Estimated by a model fitted to DFT

We ran surrogate r2SCAN+rVV10 on rhombohedral Ga2O3(01-12) on top of CdF2(110) and found that its ideal work of separation is 1.33 J/m^2. We ran surrogate r2SCAN+rVV10 on Pm-3m LaZn(110) on Pnma Ba3GeO(010) (remark: this method failed a lab check: work of separation) and found that its ideal work of separation is 0.96 J/m^2. When Ta2Ni(211) on top of MgAu(110) is calculated with surrogate r2SCAN+rVV10, the ideal work of separation is 3 J/m^2. When Pm-3m HfIr3(100) on Pmmn RuB2(001) is calculated with surrogate r2SCAN+rVV10, the ideal work of separation is 4.94 J/m^2. We ran surrogate r2SCAN+rVV10 on Ru(0001) on top of Ca5P3O12F(10-11) (remark: this method failed a lab check: work of separation) and found that its ideal work of separation is 0.82 J/m^2. We ran surrogate r2SCAN+rVV10 on ZrAl3(101) on top of PbI2(0001) [4H polytype] (remark: this method failed a lab check: work of separation) and found that its ideal work of separation is 0.58 J/m^2. When HfRu(111) on top of ThRh3(111) is calculated with surrogate r2SCAN+rVV10, the ideal work of separation is 3.92 J/m^2. We ran surrogate r2SCAN+rVV10 on ZrSi2(001) on top of NbB(111) and found that its ideal work of separation is 3.81 J/m^2. We ran surrogate r2SCAN+rVV10 on GaAs(111)B on top of Mg3Sb2(0001) and found that its ideal work of separation is 1.29 J/m^2. We ran surrogate r2SCAN+rVV10 on ZnF2(100) on top of Sr2Ta2O7(010) and found that its ideal work of separation is 0.64 J/m^2. When La2SiO5(100) on top of Cs2SnCl6(100) is calculated with surrogate r2SCAN+rVV10, the ideal work of separation is 0.34 J/m^2. We ran surrogate r2SCAN+rVV10 on CrI3(0001) on top of InN(10-10) and found that its ideal work of separation is 0.42 J/m^2. When NbPd3(001) on top of HgPo(110) is calculated with surrogate r2SCAN+rVV10, the ideal work of separation is 2.5 J/m^2. When hexagonal BN(0001) on top of AgAlTe2(110) is calculated with surrogate r2SCAN+rVV10, the ideal work of separation is 0.22 J/m^2. When t-ZrO2(100) on top of NiSi3P4(100) is calculated with surrogate r2SCAN+rVV10, the ideal work of separation is 0.71 J/m^2. When Ti2N(110) on top of HfRu(100) is calculated with surrogate r2SCAN+rVV10, the ideal work of separation is 4.81 J/m^2. We ran surrogate r2SCAN+rVV10 on In(110) on top of InN(10-10) (remark: this method failed a lab check: work of separation) and found that its ideal work of separation is 1.51 J/m^2. We ran surrogate r2SCAN+rVV10 on BAs(110) on top of Ca3WO6(10-1) and found that its ideal work of separation is 1.37 J/m^2. When PrB6(111) on top of V2AlC(0001) is calculated with surrogate r2SCAN+rVV10, the ideal work of separation is 4.12 J/m^2. We ran surrogate r2SCAN+rVV10 on In(101) on MoO2(−101) (tugarinovite structure) (remark: this method has passed no lab check, and failed one on pairs that react) and found that its ideal work of separation is 0.75 J/m^2. When WC(10-11) on top of Cu3Sn(021) is calculated with surrogate r2SCAN+rVV10, the ideal work of separation is 2.98 J/m^2. When Cmcm HfSi2(021) on P-31c Ti6O(10-10) is calculated with surrogate r2SCAN+rVV10, the ideal work of separation is 4.08 J/m^2. When HfW2(100) on top of Ca3WO6(010) is calculated with surrogate r2SCAN+rVV10 (remark: this method failed a lab check: work of separation), the ideal work of separation is 2.32 J/m^2. When Pm-3n V3Ge(111) on P63/mmc AuSn(0001) is calculated with surrogate r2SCAN+rVV10, the ideal work of separation is 3.19 J/m^2. We ran surrogate r2SCAN+rVV10 on Cu6Sn5(001) on top of Pm(0001) and found that its ideal work of separation is 2.67 J/m^2. We ran surrogate r2SCAN+rVV10 on ZrSi2(001) on top of Gd2BiO2(101) and found that its ideal work of separation is 1.37 J/m^2. We ran surrogate r2SCAN+rVV10 on cubic La(111) on top of ZnGeO3(0001) (remark: this method failed a lab check: work of separation) and found that its ideal work of separation is 2.21 J/m^2. When ScSi(111) on top of Mg(10-10) is calculated with surrogate r2SCAN+rVV10, the ideal work of separation is 1.58 J/m^2. We ran surrogate r2SCAN+rVV10 on Mo(110) in contact with Li3PO4(010) (remark: this method failed a lab check: a work of adhesion's change between two substrates) and found that its ideal work of separation is 0.73 J/m^2. When ZrCoBi(110) on top of CuBS2(101) is calculated with surrogate r2SCAN+rVV10, the ideal work of separation is 1.4 J/m^2. When hexagonal C(0001) on top of SrTl(111) is calculated with surrogate r2SCAN+rVV10, the ideal work of separation is 0.69 J/m^2. When Pm-3m HfRu(110) on P63/mmc Ta3AlC2(0001) is calculated with surrogate r2SCAN+rVV10, the ideal work of separation is 4.7 J/m^2.